the Sb(0001)/Al-terminated Ti2AlN(0001) interface was studied in ML-r2SCAN+rVV10 (remark: this method failed a lab check), where its work of separation equals 0.83 J/m².
Within ML-r2SCAN+rVV10, the Pt(001)/Al-terminated V2AlC(0001) interface (remark: this method failed a lab check) is found to have a work of separation of 5.20 J/m².
Within ML-r2SCAN+rVV10, the AgMg(110)/MoN-terminated MoN(11−20) interface (remark: this method failed a lab check) is found to have a work of separation of 2.31 J/m².
Within ML-r2SCAN+rVV10, the Nb(110)/TaSi2(0001) interface (remark: this method failed a lab check) is found to have a work of separation of 4.81 J/m².